Estimates for ideal, clean interfaces

* hexagonal NbSi2(0001)/orthorhombic BaSiO3(001): ML-estimated r²SCAN+rVV10 (remark: this method failed a lab check: work of separation) work of separation 0.84 J/m²
* cubic TaN(100)/monoclinic Nb6C5(021): ML-estimated r²SCAN+rVV10 work of separation 2.75 J/m²
* cubic SrMg(110)/orthorhombic Sb2Se3(100): ML-estimated r²SCAN+rVV10 (remark: this method failed a lab check: work of separation) work of separation 1.69 J/m²
* cubic ScSb(100)/β-Mo2N(001): ML-estimated r²SCAN+rVV10 work of separation 3.05 J/m²
* trigonal Ta2C(10-10)/cubic MgAu(111): ML-estimated r²SCAN+rVV10 work of separation 3.34 J/m²
* hexagonal AlB2(0001)/tetragonal InGaSb2(001) [zincblende (100)]: ML-estimated r²SCAN+rVV10 (remark: this method failed a lab check: work of separation) work of separation 1.04 J/m²
* P63mc GaN(10-10) on Fm-3m SnTe(100): ML-estimated r²SCAN+rVV10 work of separation 0.89 J/m²
* P63/mmc V2AlC(0001) on Pm-3m ThRh3(110): ML-estimated r²SCAN+rVV10 work of separation 5.12 J/m²